Figure 3. Structure of Al3Sm6LiRb4F32, whose ML-estimated volume per atom is 14.21 Å³/atom.